Estimates, from a fitted model

Slide 4: K3Na3Th2S7 (#60) at a glance
ML-estimated volume per atom V₀: 26.1 Å³

Slide 4: Pu0.92La0.08O2 at a glance
ML-estimated volume per atom V₀: 13.18 Å³